formula, space group, method, estimated electronic band gap [eV]
Zr3CoP2, Pnma, ML-DFT (r2SCAN), 0.0